# Predictions of a model fitted to DFT for materials that may not exist

Compound  Theory  Remark  Hole barrier from the first layer into the second [eV]
interface of Hg<sub>0.4375</sub>Zn<sub>0.4375</sub>Cd<sub>0.125</sub>Te with cadmium telluride, (001) orientation, at the in-plane lattice constant of CdTe  ML-HSE06 with spin–orbit coupling  this method failed a lab check  0.30
interface of gallium arsenide with AlAsP (P fraction 0.125), (001) orientation, at the in-plane lattice constant of AlAs<sub>0.75</sub>P<sub>0.25</sub>  ML-HSE06 with spin–orbit coupling  this method failed a lab check  0.67
interface of Al<sub>0.875</sub>Ga<sub>0.125</sub>P<sub>0.6875</sub>Sb<sub>0.3125</sub> with CdMgS (Cd fraction 0.25), (110) orientation, at the in-plane lattice constant of Ge  ML-HSE06 with spin–orbit coupling  this method failed a lab check  2.26
interface of AlGaSb (Al fraction 0.75) with In<sub>0.8125</sub>Ga<sub>0.1875</sub>As<sub>0.5</sub>P<sub>0.5</sub>, (001) orientation, at the in-plane lattice constant of InP  ML-HSE06 with spin–orbit coupling  this method failed a lab check  0.75
interface of AlAsSb (Sb fraction 0.5) with GaPSb (Sb fraction 0.75), (110) orientation, at the in-plane lattice constant of GaAs  ML-HSE06 with spin–orbit coupling  this method failed a lab check  -0.66
interface of germanium with SiGe (Ge fraction 0.84375), (110) orientation, at the in-plane lattice constant of Ge  ML-HSE06 with spin–orbit coupling  this method failed a lab check  0.11
interface of GaAsP (P fraction 0.5) with In<sub>0.125</sub>Al<sub>0.75</sub>Ga<sub>0.125</sub>As<sub>0.625</sub>P<sub>0.375</sub>, (001) orientation, at the in-plane lattice constant of GaAs  ML-HSE06 with spin–orbit coupling  this method failed a lab check  0.42
interface of InGaAs (In fraction 0.0625) with In<sub>0.125</sub>Al<sub>0.8125</sub>Ga<sub>0.0625</sub>As, (001) orientation, at the in-plane lattice constant of In<sub>0.5</sub>Al<sub>0.5</sub>As  ML-HSE06 with spin–orbit coupling  this method failed a lab check  0.48
interface of InGaAs (In fraction 0.875) with In<sub>0.25</sub>Al<sub>0.75</sub>As<sub>0.8125</sub>Sb<sub>0.1875</sub>, (001) orientation, at the in-plane lattice constant of InP  ML-HSE06 with spin–orbit coupling  this method failed a lab check  0.24
interface of InGaSb (In fraction 0.25) with InAlSb (In fraction 0.125), (001) orientation, at the in-plane lattice constant of InP  ML-HSE06 with spin–orbit coupling  this method failed a lab check  0.45
interface of GaAsSb (Sb fraction 0.5) with In<sub>0.625</sub>Al<sub>0.375</sub>As<sub>0.6875</sub>P<sub>0.3125</sub>, (001) orientation, at the in-plane lattice constant of InAs<sub>0.25</sub>P<sub>0.75</sub>  ML-HSE06 with spin–orbit coupling  this method failed a lab check  0.66
interface of germanium with InAlP (In fraction 0.875), (110) orientation, at the in-plane lattice constant of Ge  ML-HSE06 with spin–orbit coupling  this method failed a lab check  0.89